compound & space group & system & method & cutoff frequency for 90% of the phonon heat transport [1/cm] \\
\hline
Li₂Tl₂SeS₃ & P-1, no. 2 & absolute temperature 300 K & ML-r²SCAN+rVV10 & 73.5 \\